crystal & symmetry & system & method & remark & (+/0) CTL above the VBM [eV] \\
\hline
zinc diarsenide & C2/c & arsenic vacancy & ML-r2SCAN with HSE06 band edges & further charges may be stable & 0.47 \\
gadolinium yttrium gallium oxide GdYGa$_2$O$_6$ & Pnma & chlorine substitutional on oxygen & ML-r2SCAN with HSE06 band edges & further charges may be stable & 5.54 \\
Be$_3$NF$_9$ & C2/c & fluorine vacancy & ML-r2SCAN with HSE06 band edges & further charges may be stable & 3.13 \\
strontium indium oxide Sr$_2$In$_2$O$_5$ & Ima2 & chlorine substitutional on oxygen & ML-HSE06 & further charges may be stable & 2.29 \\
AgSbS2 & C2/c & Eu on Ag's site & ML-HSE06 & further charges may be stable & 1.85 \\
LaV$_2$O$_9$I & Pbcm & zirconium substitutional on lanthanum & ML-r2SCAN with HSE06 band edges & further charges may be stable & 2.90 \\
SrWO4 & I41/a & F on O's site & ML-r2SCAN with HSE06 band edges & further charges may be stable & 4.19 \\
C4H12B10O4 & P-1 & B vacancy & ML-r2SCAN with HSE06 band edges & further charges may be stable & 1.44 \\
lanthanum selenite & Pnma & carbon substitutional on oxygen & ML-HSE06 & further charges may be stable & 2.37 \\
magnesium zinc phosphide Mg$_2$ZnP$_2$ & P3m1 & aluminum substitutional on magnesium & ML-r2SCAN with HSE06 band edges & further charges may be stable & 1.65 \\
CdZn2Se3 & Cc & interstitial Zn & ML-r2SCAN+rVV10 with HSE06 band edges & further charges may be stable & 1.92 \\
indium aluminum antimonide InAl$_4$Sb$_5$ & Imm2 & silicon substitutional on aluminum & ML-r2SCAN+rVV10 with HSE06 band edges & further charges may be stable & 1.36 \\
B$_3$AlSb$_4$ & P$\bar{4}$3m & antimony-on-boron antisite & ML-r2SCAN+rVV10 with HSE06 band edges & further charges may be stable & 0.83 \\
barium calcium aluminum phosphide Ba$_2$CaAl$_2$P$_4$ & C2/m & phosphorus vacancy & ML-DD-RSH-CAM & further charges may be stable & 1.05 \\
indium scandium oxide InScO$_3$ & R$\bar{3}$ & fluorine substitutional on oxygen & ML-r2SCAN with HSE06 band edges & further charges may be stable & 4.57 \\
cesium sulfide & Fm$\bar{3}$m & sulfur vacancy & ML-HSE06 & further charges may be stable & 2.45 \\